## TiC(100)/monolayer ZrSe2
ML-r2SCAN+rVV10 with HSE06 band edges results
remark: this method failed a lab check
n-type Schottky barrier height: 0.25 eV

## V5Ca2O9(112) slab in P4/mmm
ML-DFT-r2SCAN results
E_surf: 1.49 J/m²

## Ti5Ru2(0001) slab in P63/mmc
ML-RPBE results
RPBE E_ad(CO): -2.44 eV

## V2Zn2O7 in C2/c, lithium at the zinc position (Li(Zn))
ML-DD-RSH-CAM results
remark: further charges may be stable
charge-state transition level (-/0) referenced to the VBM: 1.80 eV

## Fm-3m ThO2(110) on Fd-3m Si(111)
ML-r2SCAN+rVV10 with HSE06 band edges results
band offset VBM(ThO2) − VBM(Si): -3.54 eV

## Ti4SiC3(10-10) slab in P63/mmc
ML-r2SCAN+rVV10 results
E_vac − E_F: 4.00 eV

## Ba2CuFeO4 in P4/mmm, (101) surface
ML-r2SCAN+rVV10 results
E_surf: 1.02 J/m²

## Ge2Sn3(110) slab in I4/mmm
ML-DFT-r2SCAN results
E_vac − E_F: 4.36 eV

## In0.5Ga0.5As/AlAs0.1875P0.25Sb0.5625 on InP(001)
ML-HSE06 + spin-orbit coupling results
remark: this method failed a lab check
band offset CBM(AlAs0.1875P0.25Sb0.5625) − CBM(In0.5Ga0.5As): 0.75 eV

## Cu2BH6N in R-3
ML-DFT-r2SCAN results
static dielectric constant: 6.14

## BaNiSe2O6 in C2/c
ML-r2SCAN+U+rVV10 and HSE06 results
static dielectric constant: 8.3

## Yb3Sr7Rb6As6P6 in P-1, hydrogen at an interstitial site (H(i))
an ML model of the study of a defect (r2SCAN, against HSE06's band edges) results
remark: further charges may be stable
ΔH_f of the defect at E_F = E_VBM + E_g/2 in its most favorable growth limit: 0.34 eV

## Al2O3 covered by HfAu
ML-DFT-r2SCAN results
remark: a learned potential made the glass
unrelaxed W_sep: 2.36 J/m²

## SnZrSrBaO6 in F-43m
ML-DFT-r2SCAN results
valence-band hole effective mass: 1.99 mₑ

## cubic ScPd3(100) on a rhombohedral LiCoO2(10-14) substrate
ML-r2SCAN+rVV10 with HSE06 band edges results
remark: this method failed a lab check
n-type Schottky barrier height: 1.57 eV

## Na4IBr3O12 in P213
ML-DFT-r2SCAN results
CBM effective mass: 1.77 mₑ

## alpha-B6O, rhodium at the oxygen position (Rh(O))
ML-DFT-HSE06 results
remark: further charges may be stable
charge-state transition level (-/0) referenced to the VBM: 2.18 eV

## amorphous La47Si40Al13 oxide
ML-r2SCAN with HSE06's shift results
remark: a learned potential made the glass; this method failed a lab check
predicted optical gap E_opt from Tauc extrapolation: 6.21 eV

## C8H16F4O2Te in P-1
ML-r2SCAN+rVV10 results
valence-band hole effective mass: 8.2 mₑ

## Ti3Co8O18 in Cm
ML-r2SCAN+U results
predicted bandgap: 1.57 eV

## ZrO2 covered by largely disordered IrLu
ML-DFT-r2SCAN results
remark: a learned potential made the glass; this method failed a lab check
effective work function (EWF): 3.59 eV

## Co4DyBaO7 in Pna21
ML-DFT-HSE06 results
remark: 4f levels left out
predicted bandgap: 2.26 eV

## GdSc4Al7O18 in P1
ML-DFT-r2SCAN results
ε_elec from r2SCAN: 3.80

## C13H12N2O3 in P-1, N_H + H_N antisite pair, charge: 0
ML-r2SCAN+rVV10 results
defect formation energy E_form of a closely spaced antisite pair: 0.46 eV